According to ML-DFT-r2SCAN, Bi10 Mg2 S9 Ti3 (P6/mmm, hexagonal) has a bulk modulus K of 37.4 GPa. At the ML-DFT-r2SCAN level, a dilute Nb solute in Mo (Im-3m) shows a ΔH_sol (elemental solute reference) of -0.48 eV.